Approximate values from a learned model for real and hypothetical materials (not calculations)

ML-r2SCAN+U and HSE06 gives MgMo<sub>4</sub>O<sub>10</sub> (P-1) a high-frequency dielectric constant of 6.3.

ML-DFT-r2SCAN gives Na<sub>2</sub>HgTe<sub>2</sub> (Ibam) a hole effective mass of 0.8 m0.